| crystal | space group | theory | color coordinate L* |
|---|---|---|---|
| tetragonal Y2CuGa | P4/mmm | ML-r2SCAN | 77.1 |